Predictions of a model fitted to DFT (not calculations):

Q: What does ML-r²SCAN give for the (10-14) surface of Au2CaTi3Pd6Sb6 (space group P3m1)?
A: The surface energy is 1.05 J/m².

Task: estimate the ML-r²SCAN with HSE06's shift result for amorphous Hf51Ba49 oxide (remark: a learned potential made the glass; this method failed a lab check).
Answer: estimated Tauc gap 5.12 eV

Task: estimate the ML-r²SCAN+rVV10 result for Ta7NbCrNi7S24 (space group P21).
Answer: formation energy -0.97 eV per atom

Task: estimate the ML-r²SCAN result for monoclinic La₂Y₄Ge₆O₂₁ (space group #12).
Answer: electronic permittivity 3.46

Task: estimate the ML-r²SCAN with HSE06's shift result for glassy Hf₈Sb₂₉Te₉Se₅₄ (remark: a learned potential made the glass; this method failed a lab check).
Answer: estimated Tauc gap 1.34 eV

Q: What does an ML model of a dielectric-dependent hybrid + SOC give for the PbZrₓSn₁₋ₓO₃ (x = 0.25)/BaGeO₃ interface, strained to YLuO₃ (001) (remark: this method failed a lab check)?
A: The hole barrier from the first layer into the second is 0.39 eV.

Task: estimate the ML model of a dielectric-dependent hybrid + SOC result for β-Al0.5In0.25Ga1.25O3/β-Al0.5In0.5GaO3 on β-Ga2O3(−201) (remark: this method failed a lab check).
Answer: hole barrier from the first layer into the second -0.26 eV

Task: estimate the ML-r²SCAN+rVV10 with HSE06 band edges result for cubic HfO₂(111)/cubic Lu₂O₃(110).
Answer: valence offset (film less substrate) 0.13 eV